ML-r2SCAN+rVV10 with HSE06 band edges gives the zabuyelite-type Li2CO3(001)–CuPd(110) interface an electron barrier of 4.22 eV.
ML-r2SCAN+rVV10 with HSE06 band edges gives CuZn(110) on ZrSiO4(101) (zircon structure) an electron barrier of 2.75 eV.
ML-r2SCAN+rVV10 with HSE06 band edges predicts that the Si3N4(10−10) (α-silicon nitride type)–Be(0001) interface has an electron barrier of 3.82 eV.
ML-r2SCAN+rVV10 with HSE06 band edges predicts that the fluorite-type SrF2(111)–Ta(110) interface has an electron barrier of 2.54 eV.
ML-r2SCAN+rVV10 with HSE06 band edges gives Ag(001) on NaF(001) (rock salt structure) an electron barrier of 3.99 eV.
ML-r2SCAN+rVV10 with HSE06 band edges predicts that Rh(111) on B2O3(01−11) (trigonal boria structure) has an electron barrier of 3.61 eV.
ML-r2SCAN+rVV10 with HSE06 band edges gives the Ti-terminated tetragonal perovskite-type PbTiO3(100)–K(110) interface an electron barrier of 0.15 eV.
ML-r2SCAN+rVV10 with HSE06 band edges predicts that TiAl(101) on BaSO4(001) (baryte structure) has an electron barrier of 3.00 eV.
ML-r2SCAN+rVV10 with HSE06 band edges predicts that the berlinite-type GaPO4(01−12)–CuPd(110) interface has an electron barrier of 2.72 eV.
ML-r2SCAN+rVV10 with HSE06 band edges predicts that the In2O3(110) (bixbyite type)–CoAl(110) interface has an electron barrier of -0.42 eV.
ML-r2SCAN+rVV10 with HSE06 band edges gives the bixbyite-type Y2O3(110)–Y(0001) interface an electron barrier of 1.10 eV.
ML-r2SCAN+rVV10 with HSE06 band edges gives the β-NaFeO2-type MgSiN2(010)–Ir(111) interface an electron barrier of 3.25 eV.
ML-r2SCAN+rVV10 with HSE06 band edges gives Bi(0001) on AlF3(10−10) (rhombohedral trifluoride structure) an electron barrier of 2.06 eV.
ML-r2SCAN+rVV10 with HSE06 band edges predicts that the orthorhombic perovskite-type YAlO3(010)–Mo(110) interface has an electron barrier of 3.52 eV.
ML-r2SCAN+rVV10 with HSE06 band edges predicts that Zn(0001) on KBr(001) (rock salt structure) has an electron barrier of 2.66 eV.
ML-r2SCAN+rVV10 with HSE06 band edges predicts that the rhombohedral perovskite-type LaAlO3(10−10)–K(110) interface has an electron barrier of 0.60 eV.
ML-r2SCAN+rVV10 with HSE06 band edges predicts that the TiO2(001) (anatase type)–Os(0001) interface has an electron barrier of 0.48 eV.
ML-r2SCAN+rVV10 with HSE06 band edges gives the orthorhombic perovskite-type LaGaO3(010)–Ni(111) interface an electron barrier of 2.88 eV.
ML-r2SCAN+rVV10 with HSE06 band edges predicts that CuPd(110) on HfO2(110) (polar orthorhombic hafnia structure) has an electron barrier of 3.21 eV.
ML-r2SCAN+rVV10 with HSE06 band edges predicts that the fluorite-type BaF2(111)–Pt(001) interface has an electron barrier of 4.52 eV.
ML-r2SCAN+rVV10 with HSE06 band edges gives the cubic perovskite-type KTaO3(110)–CuAu(101) interface an electron barrier of -0.17 eV.
ML-r2SCAN+rVV10 with HSE06 band edges gives the rock salt-type KBr(110)–Cu(111) interface an electron barrier of 2.30 eV.
ML-r2SCAN+rVV10 with HSE06 band edges predicts that the M′-fergusonite-type YTaO4(−111)–Ir(001) interface has an electron barrier of 2.42 eV.
ML-r2SCAN+rVV10 with HSE06 band edges gives Zr(0001) on CaF2(111) (fluorite structure) an electron barrier of 2.54 eV.
ML-r2SCAN+rVV10 with HSE06 band edges gives the fluorite-type CaF2(111)–Cd(0001) interface an electron barrier of 3.48 eV.
ML-r2SCAN+rVV10 with HSE06 band edges gives the Ti-terminated tetragonal perovskite-type PbTiO3(100)–Cr(110) interface an electron barrier of 0.23 eV.
ML-r2SCAN+rVV10 with HSE06 band edges gives the berlinite-type AlPO4(10−12)–Pd(111) interface an electron barrier of 3.44 eV.
ML-r2SCAN+rVV10 with HSE06 band edges predicts that the rhombohedral perovskite-type LaAlO3(10−10)–Au(001) interface has an electron barrier of 2.44 eV.
ML-r2SCAN+rVV10 with HSE06 band edges gives Ir(111) on HfSiO4(100) (zircon structure) an electron barrier of 3.27 eV.
ML-r2SCAN+rVV10 with HSE06 band edges predicts that the antifluorite-type Na2O(111)–CuAu(101) interface has an electron barrier of 2.60 eV.
ML-r2SCAN+rVV10 with HSE06 band edges gives the litharge-type PbO(001)–TiN(001) interface an electron barrier of 0.05 eV.
ML-r2SCAN+rVV10 with HSE06 band edges gives Co(0001) on Y2Si2O7(110) (thortveitite structure) an electron barrier of 2.48 eV.